Machine-learning estimates, not calculations

MgO, cobalt-arsenic pair (Co_i–As_O) by ML-predicted hybrid DFT (HSE06) (remark: shallow levels aren't counted) -> (5+/4+) thermodynamic transition level above the valence band edge 0.34 eV
β-Ga2O3 in C2/m, interstitial Li next to interstitial Li by estimated hybrid DFT (HSE06) -> binding energy for Fermi level at the host's own trapped hole's level (positive if bound) -0.19 eV
monoclinic ZrO2 in P21/c, Al on Zr's site next to In on Zr's site by surrogate hybrid DFT (HSE06) -> binding energy for neutral defects (positive if bound) 1.53 eV
4H-SiC in P63mc, oxygen-silver pair (O_i–Ag_C) by surrogate hybrid DFT (HSE06) -> binding energy for Ag_C^2+ + O_i^0 ⇌ (Ag_C–O_i)^2+ (positive if bound) 1.39 eV
ceria (CeO2) in Fm-3m, lanthanum-beryllium pair (La_Ce–Be_Ce) by estimated hybrid DFT (HSE06) -> binding energy for Be_Ce^2+ + La_Ce^- ⇌ (Be_Ce–La_Ce)^+ (positive if bound) 1.1 eV
diamond cubic Si in Fd-3m, Ag on Si's site next to Zn on Si's site by ML-estimated hybrid DFT (HSE06) (remark: shallow levels aren't counted) -> (0/-) thermodynamic transition level above the valence band edge 0.42 eV
InP, Ar_i diffusion, q=+2 by surrogate hybrid DFT (HSE06) -> migration barrier 1.46 eV
HfZrO4 in Pc, Be on Zr's site next to Sr on Hf's site, an ordered alloy by ML-hybrid DFT (HSE06) (remark: shallow levels aren't counted) -> (-/2-) thermodynamic transition level below the conduction band edge 4.13 eV
anatase (TiO2), tungsten-beryllium pair (W_Ti–Be_Ti) by surrogate hybrid DFT (HSE06) -> binding energy for Fermi energy at mid-gap (positive if bound) 0.66 eV
HfO2 in Pca21, N on O's site next to interstitial K by surrogate hybrid DFT (HSE06) (remark: shallow levels aren't counted) -> (0/2-) thermodynamic transition level above the valence band edge 5.78 eV
corundum Al2O3 in R-3c, diffusion of aluminum-site iron via aluminum vacancies, q=-2 by ML-predicted hybrid DFT (HSE06) -> migration barrier 2.43 eV
wurtzite AlN in P63mc, I on N's site next to interstitial N by ML-hybrid DFT (HSE06) -> binding energy for I_N^0 + N_i^- ⇌ (I_N–N_i)^- (positive if bound) 2.45 eV
2H-WS2 in P63/mmc, Li on W's site next to Na on W's site by estimated hybrid DFT (HSE06) (remark: shallow levels aren't counted) -> (0/-) thermodynamic transition level above the valence band edge 0.09 eV
GaN, yttrium-carbon pair (Y_Ga–C_Ga) by ML-hybrid DFT (HSE06) -> binding energy for C_Ga^+ + Y_Ga^0 ⇌ (C_Ga–Y_Ga)^+ (positive if bound) 0.6 eV
GaSb, fluorine-carbon pair (F_i–C_Sb) by ML-estimated hybrid DFT (HSE06) -> binding energy for C_Sb^- + F_i^- ⇌ (C_Sb–F_i)^2- (positive if bound) -0.1 eV
InGaZnO4 in P2/m, hafnium-cadmium pair (Hf_In–Cd_Ga), compositionally ordered alloy by ML-estimated hybrid DFT (HSE06) -> binding energy for Cd_Ga^- + Hf_In^+ ⇌ (Cd_Ga–Hf_In)^0 (positive if bound) 0.44 eV